tetragonal NbAs(001) with a cubic Mo3Ge(100) overlayer, coincidence cell 3; ML-r2SCAN+rVV10 (remark: this method failed a lab check); interface separation energy: 4.53 J/m^2
Ni6WTi in No. 187; ML-r2SCAN; ΔH_f: -0.23 eV/atom
Ga3Zn2Sc5Te4Se6 in No. 2; ML-r2SCAN+rVV10; mean κ_lat at 300 K with no phonon–isotope scattering (r2SCAN phonon BTE): 1.76 W/(m·K)
I4/mmm CsAuCl3(112) on Fm-3m NaF(100); ML-r2SCAN+rVV10 with HSE06 band edges; valence band offset (CsAuCl3 relative to NaF): 2.16 eV